Surrogate-model predictions for materials that may not exist (not first-principles results)

We ran ML-r2SCAN+rVV10 with HSE06 band edges on monolayer MoS2 on Bi(01-12) (remark: this method failed a lab check) and found that its Schottky barrier height for electrons is 0.35 eV.

We ran ML-DFT-r2SCAN on Si₀.₄₉Al₀.₃₆La₀.₁₅O₀.₈₉₁N₀.₅₆₉ glass (remark: a learned potential made the glass) and found that its per-atom formation energy is -2.35 eV atom⁻¹.

We ran ML-r2SCAN+rVV10 on bilayer CaI2 (remark: this method failed a lab check) and found that its work of separation W_sep is 0.163 J m⁻².

When the (001) surface of Bi4Ga2O9 (P21/c) (from the bulk band edges) is calculated with ML-DFT-HSE06, the IP is 5.66 eV.

We ran ML-DFT-HSE06 on the (10-12) CeK₂F₆ surface (P-3m1) (from the bulk band edges) and found that its IP is 10.14 eV.

We ran ML-r2SCAN+rVV10 with HSE06 band edges on P4₂/nmc ZrO₂(101) on top of R-3m MgCN₂(11-20) and found that its VBM of ZrO₂ relative to MgCN₂ is -1.40 eV.

When P-6m2 InSe(0001) on top of P4₂/nmc HfO₂(100) is calculated with ML-r2SCAN+rVV10 with HSE06 band edges, the VBM of InSe relative to HfO₂ is 1.26 eV.

We ran ML-r2SCAN+rVV10 with HSE06 band edges on C2/c Y₂MoO₆(100) on top of Pm-3m K₃AuO(110) and found that its VBM of Y₂MoO₆ relative to K₃AuO is -1.84 eV.

We ran ML-DFT-r2SCAN on LaSbN₂ (P4/mmm) and found that its shear modulus is 53 GPa.

We ran ML-r2SCAN+rVV10 with HSE06 band edges on Pm-3m Ca₃PN(100) contacted by P4/mbm Nb₃Si₂(110), coincidence cell 4 (remark: this method failed a lab check) and found that its Schottky barrier height for electrons is 0.88 eV.

When P-3m1 ZrSe₂(0001) on top of I-42d CuAlTe₂(110) is calculated with ML-r2SCAN+rVV10 with HSE06 band edges, the VBM of ZrSe₂ relative to CuAlTe₂ is -0.33 eV.

When RaGd2Al2Ge3O13 (P1) (at 300 K) is calculated with ML-DFT-r2SCAN, the isotopically pure lattice thermal conductivity is 2.59 W/(m K).

When Ge₁₁Si₁₉S₇₀ glass is calculated with ML-DFT-HSE06 (remark: a learned potential made the glass), the estimated band gap excluding tail states is 3.39 eV.

We ran ML-DFT-r2SCAN on the amorphous SiO₂/HfO₂ interface modified by an oxide layer of 75 at.% B and 25 at.% Dy on a cation basis (remark: a learned potential made the glass; this method failed a lab check; the HfO2 is largely crystalline) and found that its ΔVT is -0.230 V.

We ran ML-r2SCAN+rVV10 on Zr₂InBi₂AtIr₂ (C2/c) and found that its electron band mass is 0.36 m_e.

We ran ML-DFT-PBEsol on the (0001) V₃Ba₄Ge₂N₃ surface (P6₃/mmc) and found that its vacuum work function is 2.41 eV.